Estimated by a model fitted to DFT

compound & case & functional & pair binding energy ((K$_{Hf}$–H$_{i}$)$^{••}$ from K$_{Hf}^{•}$ + H$_{i}^{•}$, isolated defects minus complex) [eV] \\
\hline
ferroelectric orthorhombic hafnium oxide & hydrogen–potassium defect pair (H$_{i}$–K$_{Hf}$) & ML-predicted DFT-HSE06 & 0.27 \\